Predictions of a model fitted to DFT for possibly hypothetical materials (not first-principles results)

Calculations on Ti3Co3C (No. 227) with ML-PBEsol yield an estimated band-gap energy of 0.0 eV.
Calculations on Cu2SnSeS2 (No. 44) with ML-r2SCAN yield an estimated band-gap energy of 0.0 eV.
Calculations on Tl2AsPAu2Se10 (No. 164) with ML-r2SCAN+rVV10 yield an estimated band-gap energy of 0.4 eV.
With ML-r2SCAN, we obtain for Pd5Ni2Ag2 (No. 146) an estimated band-gap energy of 0.0 eV.